Neural-network predictions for known or invented materials.

ML-r²SCAN+rVV10 run on amorphous 71.8HfO₂–28.2La₂O₃ (mol%) (remark: a learned potential made the glass) finished: mass per unit volume = 7.9 g/cm3